Estimates, from a fitted model

Columns: ML-estimated Debye characteristic temperature [K]; ML-estimated hardness [GPa]; ML-estimated ΔH_f [eV/atom]; ML-estimated bulk modulus [GPa]; ML-estimated volume per atom [Å³]
As5 Ba1 Cu1 Tb1: 260, 3.75, -0.83, 61, 23.2
AgS2: 240, 1.36, -0.09, 59, 19.64
CaFe2As1.53P0.47: 280, 4.07, -0.65, 66, 16.49
Cd1 S4 Sn1 Tl2: 160, 1.03, -0.52, 25.7, 25.6
Zr2Pt0.33Fe0.67: 250, 5.8, -0.40, 117, 19.30
Cs1 Eu2 Se2 (I4/mmm): 170, 1.28, -1.93, 28.8, 36.0
Ge3 Mo4 Re1: 400, 8.9, -0.17, 231, 14.91
Ba3Ta2Cd0.5Ni0.5O9: 380, 8.6, -3.07, 137, 13.99
Ca3NiRuO6: 430, 8.6, -2.38, 135, 11.97
Fe2ZrNi4Sb4: 310, 6.0, -0.36, 122, 17.22
Ce5Sb3: 200, 2.75, -1.06, 56, 31.0
Nd2 P1: 260, 3.18, -1.17, 67, 26.4
Er1 P2 Pt1: 300, 5.8, -1.13, 143, 17.40
Fe4Sb2S: 260, 3.98, -0.19, 81, 15.65
Al3 Dy2 Ni8 Y2: 340, 6.9, -0.54, 109, 16.18
Er1 Fe2 Ga3 In1 Zr2: 310, 6.6, -0.53, 108, 17.85